Estimates from a network trained on simulations for real and hypothetical materials (not calculations).

Calculations on Cs12Ga10Se2S17 [C2] with ML-r²SCAN+rVV10 yield a hole effective mass of 8.3 m0.
With ML-r2SCAN, we obtain for SnCH<sub>5</sub>SF<sub>3</sub> [P-1, #2] a hole effective mass of 2.08 m0.
With ML-r2SCAN, we obtain for SrSi<sub>2</sub>Rh<sub>2</sub>O<sub>8</sub> [Pnma, #62] a hole effective mass of 5.0 m0.
Calculations on HgSb2S [R3m] with ML-r2SCAN yield a hole effective mass of 0.35 m0.
With ML-r²SCAN+rVV10, we obtain for NaPaO<sub>3</sub> [R-3c, #167] a hole effective mass of 1.36 m0.
With ML-r²SCAN+rVV10, we obtain for BiAs<sub>3</sub>Au<sub>4</sub>S<sub>8</sub> [P2<sub>1</sub>, #4] a hole effective mass of 1.10 m0.
Calculations on In<sub>3</sub>Ga<sub>3</sub>Se<sub>5</sub>S<sub>5</sub> [P-1, #2] with ML-r2SCAN yield a hole effective mass of 2.39 m0.
With ML-r²SCAN+U, we obtain for ScMnZnPtO6 [Cm] a hole effective mass of 3.6 m0.
With ML-r2SCAN, we obtain for HfSn<sub>3</sub>O<sub>8</sub> [Pmma, #51] a hole effective mass of 1.89 m0.
Calculations on LiCdPSe<sub>4</sub> [P2<sub>1</sub>, #4] with ML-r²SCAN+rVV10 yield a hole effective mass of 1.08 m0.
With ML-r²SCAN+rVV10, we obtain for C<sub>4</sub>H<sub>8</sub>N<sub>2</sub>O<sub>3</sub> [P2<sub>1</sub>, #4] a hole effective mass of 8.2 m0.
With ML-r²SCAN+rVV10, we obtain for LaMgAlTe4 [I-4] a hole effective mass of 0.66 m0.
With ML-r2SCAN, we obtain for K<sub>3</sub>Sb<sub>3</sub>W<sub>4</sub>S<sub>2</sub>O<sub>27</sub> [P3m1, #156] a hole effective mass of 8.0 m0.
Calculations on C<sub>7</sub>H<sub>16</sub>IrPSi [P2<sub>1</sub>/m, #11] with ML-r²SCAN+rVV10 yield a hole effective mass of 6.4 m0.
With ML-r²SCAN+rVV10, we obtain for tetragonal Cs₆La₄Ce₄US₁₈ [I4̄2m] a hole effective mass of 36 m0.
Calculations on monoclinic TaTiVP₄O₁₆ [Cm] with ML-r2SCAN yield a hole effective mass of 20.5 m0.
Calculations on NH4In(C2O4)2·2H2O [P6222] with ML-r²SCAN+rVV10 yield a hole effective mass of 10.0 m0.
With ML-HSE06 with spin-orbit coupling where it matters, averaged at 300 K, over all directions, we obtain for LiInSeO [I2<sub>1</sub>2<sub>1</sub>2<sub>1</sub>, #24] a ⟨m<sub>h</sub>*⟩ (HSE06) of 0.91 m0.
Calculations on C13H8ClVO4 [P63/mmc] with ML-r²SCAN+rVV10 yield a hole effective mass of 6.6 m0.
With ML-r²SCAN+rVV10, we obtain for LiGdNpSBr<sub>7</sub> [C2/m, #12] a hole effective mass of 6.8 m0.
Calculations on ScTiSbO<sub>6</sub> [P2<sub>1</sub>, #4] with ML-r²SCAN+rVV10 yield a hole effective mass of 2.83 m0.
Calculations on RbTlCaCl<sub>6</sub> [P23, #195] with ML-r²SCAN+rVV10 yield a hole effective mass of 15.8 m0.
Calculations on NaBeAsO4 [I-4] with ML-r²SCAN+rVV10 yield a hole effective mass of 5.2 m0.
With ML-r2SCAN, we obtain for LiDyP<sub>4</sub>O<sub>12</sub> [C2/c, #15] a hole effective mass of 14.7 m0.
With ML-r²SCAN+rVV10, we obtain for La<sub>2</sub>Lu<sub>3</sub>BeI<sub>11</sub> [P2<sub>1</sub>, #4] a hole effective mass of 4.9 m0.
With ML-r2SCAN, we obtain for YCd<sub>3</sub>P<sub>3</sub> [P-4m2, #115] a hole effective mass of 0.51 m0.
Calculations on Ge(SO<sub>3</sub>)<sub>2</sub> [P2<sub>1</sub>/c, #14] with ML-r2SCAN yield a hole effective mass of 6.5 m0.
Calculations on V<sub>2</sub>SiSe<sub>4</sub> [P2<sub>1</sub>/c, #14] with ML-r²SCAN+rVV10 yield a hole effective mass of 4.5 m0.
With ML-r2SCAN, we obtain for SrMgCdNiO4 [C2/c] a hole effective mass of 1.99 m0.
Calculations on Pr<sub>7</sub>Zr<sub>7</sub>SbCl<sub>54</sub> [Pc, #7] with ML-r²SCAN+rVV10 yield a hole effective mass of 13.0 m0.
Calculations on Mg6Nb9IrBr34 [P-4] with ML-r²SCAN+rVV10 yield a hole effective mass of 10.2 m0.
With ML-r²SCAN+rVV10, we obtain for hexagonal CsMgPO<sub>4</sub>·6H<sub>2</sub>O a hole effective mass of 14.4 m0.